Machine-learning estimates, not calculations

1. Na(110) on Ga-ended Ti2GaC(0001) (211 MAX structure): estimated r2SCAN+rVV10 (remark: this method has passed no lab check, and failed one on pairs that react) separation work 1.26 J m⁻²
2. P-31c Ti6O(0001) on Fm-3m HoTe(100): estimated r2SCAN+rVV10 ideal work of separation (W$_{sep}$) 2.21 J m⁻²
3. film of Ag (111) on Si-terminated CoSi (111): estimated r2SCAN+rVV10 (remark: this method has passed no lab check, and failed one on pairs that react) separation work 2.37 J m⁻²
4. P6$_{3}$/mmc Ti$_{2}$AlN (0001) deposited on P-3m1 SnSe$_{2}$ (0001): estimated r2SCAN+rVV10 (remark: this method failed a lab check: work of separation) ideal work of separation (W$_{sep}$) 4.04 J m⁻²
5. P-43n Ag$_{3}$PO$_{4}$ (110) deposited on Pnma SrHfO$_{3}$ (001): estimated r2SCAN+rVV10 ideal work of separation (W$_{sep}$) 1.52 J m⁻²
6. I-42m V$_{3}$S (101) deposited on Fm-3m AcH$_{2}$ (110): estimated r2SCAN+rVV10 ideal work of separation (W$_{sep}$) 1.62 J m⁻²
7. Fm-3m K$_{2}$O (111) deposited on R-3 MnTiO$_{3}$ (0001): estimated r2SCAN+rVV10 ideal work of separation (W$_{sep}$) 0.93 J m⁻²
8. F-43m TiNiSn (110) deposited on I4/mmm Bi$_{2}$O$_{2}$Te (103): estimated r2SCAN+rVV10 ideal work of separation (W$_{sep}$) 1.86 J m⁻²
9. Im-3m Cs (110) deposited on R-3m MoB$_{2}$ (01-12): estimated r2SCAN+rVV10 ideal work of separation (W$_{sep}$) 1.1 J m⁻²
10. Im-3m Fe (110) deposited on P6$_{3}$22 Ni$_{3}$N (0001): estimated r2SCAN+rVV10 ideal work of separation (W$_{sep}$) 4.93 J m⁻²
11. Fd-3m ZrW$_{2}$ (111) deposited on Fd-3m Si (100): estimated r2SCAN+rVV10 (remark: this method failed a lab check: work of separation) ideal work of separation (W$_{sep}$) 4.02 J m⁻²
12. I4/mmm TiAl$_{3}$ (101) deposited on F-43m TaRuSb (110): estimated r2SCAN+rVV10 (remark: this method failed a lab check: work of separation) ideal work of separation (W$_{sep}$) 3.02 J m⁻²
13. film of Al (001) on Zr-terminated CaZrO$_{3}$ (010): estimated r2SCAN+rVV10 (remark: this method failed a lab check: a work of adhesion's change between two substrates) separation work 1.36 J m⁻²
14. Im-3m Li (110) deposited on P2$_{1}$/c HfO$_{2}$ (111): estimated r2SCAN+rVV10 (remark: this method failed a lab check: work of separation) ideal work of separation (W$_{sep}$) 1.22 J m⁻²
15. P4$_{2}$/mnm TaO$_{2}$ (110) deposited on P-3m1 TiTe$_{2}$ (0001): estimated r2SCAN+rVV10 ideal work of separation (W$_{sep}$) 0.5 J m⁻²
16. I-42d MgGeAs$_{2}$ (100) deposited on P4/nmm LaOCl (001): estimated r2SCAN+rVV10 ideal work of separation (W$_{sep}$) 0.56 J m⁻²